A machine-learned model estimated all of the following values to approximate the stated functional; they are not calculations or measurements. Some random noise has been added.

If surrogate r2SCAN+rVV10 is used for niobium pentoxide (111) (B-type pentoxide type) covered first with 13.9 atoms of O per square nanometre and then with niobium (110) (remark: this method failed a lab check: a work of adhesion's change between two substrates), the resulting work of adhesion (energy per area to part the interface into relaxed surfaces, leaving the impurity where the energy is lower) is 1.2 J/m².
Surrogate r2SCAN+rVV10 work of adhesion (energy per area to part the interface into relaxed surfaces, leaving the impurity where the energy is lower) for the silver (001)/hafnium carbide (001) (rock salt type) stack with 1/4 ML of B between the layers (remark: this method has passed no lab check, and failed one on pairs that react): 2.19 J/m².
Modelling an interface holding 8.6 Mg atoms per square nanometre between beryllium (0001) and B-terminated niobium diboride (0001) (aluminium diboride type) (remark: this method has passed no lab check, and failed one on pairs that react) with surrogate r2SCAN+rVV10, one finds that the relaxed work of separation is about 2.49 J/m².
System: nickel monoaluminide (110) in contact with Ta-terminated ditantalum boride (001) (CuAl2 type) across an interface containing 12.0 atoms/nm² of F (remark: not checked against measurements); functional: surrogate r2SCAN; relaxed work of adhesion: about 0.2 J/m².
According to surrogate r2SCAN+rVV10, the impurity-modified work of separation for an overlayer of copper (111) on B-terminated tantalum diboride (0001) (aluminium diboride type) with 8.1e14 atoms/cm² of Mg at the buried interface (remark: this method has passed no lab check, and failed one on pairs that react) equals 2.4 J/m².
In the surrogate r2SCAN description of the palladium (111)-on-hafnium oxide (111) (baddeleyite structure) interface carrying a sheet density of 1.3e15 C atoms per cm² (remark: not checked against measurements), the interfacial work of separation (both surfaces relaxed, impurity retained by the one that binds it more strongly) is 0.1 J/m².
